Predictions of a model fitted to DFT for real and hypothetical materials (not simulated directly):

We ran ML-r2SCAN+rVV10 on C11H20Cl2GeN2 (space group Cc, No. 9) and found that its mean electron mass is 6 electron masses.
When B5Mo3C36N9 (space group Cmcm, No. 63) is calculated with ML-r2SCAN meta-GGA, the plasma frequency is 2.2 eV.
When K2GeO2(010) surface (space group P-1, No. 2) is calculated with ML-r2SCAN+rVV10, the ionization potential is 2.9 eV.
We ran ML-r2SCAN+rVV10 with HSE06 band edges on monolayer WSi2N4/MoSi2(110) (remark: this method failed a lab check) and found that its electron barrier is 0.8 eV.
When interstitial Fr in AgFr2PSe4 (space group I-42m, No. 121) (in the growth limit that most favours this defect) is calculated with ML-r2SCAN with HSE06 band edges (remark: further charges may be stable), the formation energy with Fermi level in mid gap is 2.2 eV.
When C11H16N2O5S (space group P-1, No. 2) is calculated with ML-r2SCAN+rVV10 (remark: without LO-TO splitting), the top optical phonon is 3294 cm⁻¹.
When AgZnAlTe3 (space group Cm) (temperature: 300) is calculated with ML-r2SCAN+rVV10, the mean lattice thermal conductivity with one isotope of each element at 300 K by the Boltzmann equation in r2SCAN is 3.1 W/(m K).
When monolayer Bi2Te3/Y(10-10) is calculated with ML-r2SCAN+rVV10 with HSE06 band edges (remark: this method failed a lab check), the electron barrier is -0.5 eV.
When Ca4HfZr3O12 (space group P4/mnc) is calculated with ML-HSE06 hybrid DFT, the electronic permittivity is 3.9.
When CuAu(101) on top of RuO2(110) is calculated with ML-r2SCAN+rVV10 (remark: this method failed a lab check), the work of separation is 1.6 J/m².
When non-crystalline As20Se20Te60 is calculated with ML-r2SCAN with HSE06's shift (remark: a learned potential made the glass; this method failed a lab check), the predicted Tauc gap is 0.7 eV.
We ran an ML model of the study of adsorption in HSE06 (starting from r2SCAN's structures) on Ge3Se2(01-12) surface (space group R32, No. 155) and found that its adsorption energy of CO by HSE06 is -0.3 eV.
We ran ML-r2SCAN meta-GGA on a dilute Ni dopant in aluminum (Al) (space group P6_3/mmc, No. 194) and found that its heat of solution from its element is -0.8 eV.
When Sc5As3S3 (space group P3m1, No. 156) is calculated with ML-r2SCAN+rVV10, the shear modulus is 48 GPa.
When Y6As3Te2Se (space group Cm, No. 8) is calculated with ML-r2SCAN+rVV10, the energy of formation is -1.8 eV per atom.
We ran ML-r2SCAN+U+rVV10 on Cs2RbV2Cl9 (space group Pbcn) (remark: without LO-TO splitting) and found that its top optical phonon is 382 cm⁻¹.
When Pd26GeS27 (space group F-43m) is calculated with ML-r2SCAN meta-GGA, the energy of formation is -0.5 eV per atom.
We ran ML-HSE06 hybrid DFT on NaNpO2(CO3) (space group Pmn21) and found that its electronic permittivity is 2.7.
We ran ML-r2SCAN and r2SCAN+rVV10 on Ca4Te3Se (space group R-3m, No. 166) and found that its electronic permittivity is 5.7.
We ran ML-r2SCAN meta-GGA on BGO (BGO) and found that its energy of formation is -1.6 eV per atom.
We ran ML-r2SCAN meta-GGA on Mg4SiN4 (space group P6_3mc, No. 186) and found that its bulk modulus is 141 GPa.
We ran ML-r2SCAN meta-GGA on Y5FeSi2 (space group Pbam, No. 55) and found that its predicted band gap is 0.0 eV.
When non-crystalline Se66As27Te7 is calculated with an ML model of a learned potential, the density is 4.4 g/cm³.
When an interstitial Br atom in Mg2TaBO6 (space group Pnma, No. 62) is calculated with an ML model of the study of a defect (r2SCAN, against HSE06's band edges) (remark: further charges may be stable), the defect's formation energy in mid-gap, under the growth that favours it is 7.0 eV.